Output of a DFT surrogate for materials that may not exist (not simulated directly):

At the ML-r2SCAN+rVV10 level, orthorhombic MgB$_4$(100)/orthorhombic Cu$_3$Sn(100) (remark: this method failed a lab check) shows a work of separation of 1.5 J/m².
According to ML-r2SCAN+rVV10, cubic CoSi(100)/B2 LiTl(100) (remark: this method failed a lab check) has a work of separation of 1.9 J/m².